# Approximate values from a learned model for materials that may not exist

ML-r2SCAN run on LiLa3Al6Th4Si6O10 (space group R3m), (10-14) surface finished: γ_surf = 1.0 J/m2
ML-r2SCAN+U+rVV10 run on (102)-oriented Y3LaCa8O16 surface (space group #2) finished: γ_surf = 1.0 J/m2
ML-r2SCAN+U run on TlNi3AlO5 (space group Cm), (311) surface finished: γ_surf = 1.0 J/m2
ML-r2SCAN run on (101)-oriented NiCu6La7Ca2As3 surface (space group #3) finished: γ_surf = 0.8 J/m2
ML-r2SCAN+rVV10 run on (010)-oriented ThK2Te3 surface (space group #70) finished: γ_surf = 0.4 J/m2
ML-r2SCAN run on AgCu2SbSe4 (space group I-42m), (001) surface finished: γ_surf = 0.3 J/m2
ML-r2SCAN run on CePd2Si (space group Pnma), (112) surface finished: γ_surf = 1.3 J/m2
ML-r2SCAN run on (0001)-oriented YScO2F2 surface (space group #160) finished: γ_surf = 0.5 J/m2